| Crystal | Symmetry | Case | Functional | Remark | Result |
|---|---|---|---|---|---|
| film of tetragonal TaO2 (100) on cubic GaSb (111)B, lattice match 2 | - | - | ML-r²SCAN+rVV10 | this method failed a lab check | work of separation W_sep 0.69 J/m^2 |
| trigonal SmAlMoO6 | P312 | - | ML-r2SCAN | - | E_f -2.94 eV/atom |
| F-43m NbRuSb(110) on Fm-3m Na2Se(110) | - | - | ML-r²SCAN+rVV10 with HSE06 band edges | - | valence band discontinuity ΔEv (positive if higher in NbRuSb) 2.40 eV |
| Fe2P-type Pd2Si (0001) on a rhombohedral YOF (0001) substrate | - | - | ML-r²SCAN+rVV10 with HSE06 band edges | this method failed a lab check | n-type Schottky barrier 3.10 eV |
| orthorhombic BaLaF5 | P212121 | - | ML-r2SCAN | - | low-frequency dielectric constant 12.1 |
| cubic MnAl12 | Im-3 | - | ML-r2SCAN | - | G 61 GPa |
| β-(AlxGa1−x)2O3 (x = 0.25)/β-Al1.25In0.5Ga0.25O3, (−201) orientation, at the in-plane lattice constant of β-Ga2O3 | - | - | an ML model of a dielectric-dependent hybrid with spin–orbit coupling | this method failed a lab check | valence band discontinuity ΔEv (positive if higher in β-Al0.5Ga1.5O3) -0.13 eV |
| InxGa1−xAs (x = 0.1875)/Si1−xGex (x = 0.625), (001) orientation, at the in-plane lattice constant of GaAs | - | - | ML-HSE06 with spin–orbit coupling | this method failed a lab check | conduction band discontinuity ΔEc (positive if higher in Si0.375Ge0.625) 0.09 eV |
| Ag2CdGeSe2S2 | C2 | - | ML-r2SCAN | - | CBM effective mass 0.131 mₑ |
| InxAl1−xP (x = 0.0625)/AlxGa1−xAs (x = 0.0625), (110) orientation, at the in-plane lattice constant of Al0.375Ga0.625P | - | - | ML-HSE06 with spin–orbit coupling | this method failed a lab check | valence band discontinuity ΔEv (positive if higher in In0.0625Al0.9375P) -1.24 eV |
| tetragonal Au5Sn4 | I4/m | (310) surface | ML-r2SCAN | - | vacuum work function 4.42 eV |
| cubic V6OsMg | Pm-3 | (321) surface | ML-r2SCAN | - | E_surf 2.72 J/m^2 |